Surrogate-model predictions

compound, method, work of separation (WoS) [J m-2]
film of fcc Co(100) on cubic V₃Ge(100), ML-r2SCAN+rVV10, 4.73